Estimates from a network trained on simulations for possibly hypothetical materials.

Formula & Symmetry & Case & Functional & Remark & Result \\
\hline
Ni$_3$Si/F-terminated diamond(110) Schottky contact & - & - & ML-r2SCAN & - & areal energy density of the interface -2.7 J/m2 \\
NaPuO2 & C2/c & - & ML-r2SCAN+U & without LO-TO splitting & maximum zone-center phonon frequency (no LO-TO splitting) 472 cm-1 \\
Sr$_3$CuO$_3$(CH$_2$) & P$\bar{1}$ & (010) face, from the bulk band edges & ML-r2SCAN & - & ionization energy 2.9 eV \\
K0.5Ag0.5TaO3/CaHfO3 on SrTiO3(001) & - & - & an ML model of a dielectric-dependent hybrid + spin-orbit coupling & this method failed a lab check & conduction band lineup (CaHfO$_3$ measured from K$_{0.5}$Ag$_{0.5}$TaO$_3$) 2.7 eV \\